# Learned estimates of DFT results for real and hypothetical materials (not first-principles results)

compound	method	remark	result
1L-MoS2 supported on PdTe2	ML-r²SCAN+rVV10 with HSE06 band edges	this method failed a lab check	electron barrier 0.7 eV
HfOs on Cd2SeTe(001)	ML-DFT (r2SCAN)	-	interface energy 0.6 J/m²
amorphous Al0.7La0.3O1.39N0.07	ML-r²SCAN+rVV10	a learned potential made the glass	Young's modulus 110 GPa
amorphous In74Ag26 oxide	ML-r²SCAN+rVV10	a learned potential made the glass	Young's modulus 92 GPa